A fitted model's guesses for real and hypothetical materials.

Ba15Sn3Bi16Sb2 (barium tin bismuth antimonide) (I4/m) was studied in ML-r2SCAN+rVV10, where its imaginary part of the dielectric constant due to interband transitions at 1.25 eV equals 13.8. Within ML-r²SCAN, intermetallic Ca3Pd7In2 (R-3m) is found to have an imaginary part of the dielectric constant due to interband transitions at 1.25 eV of 28.4.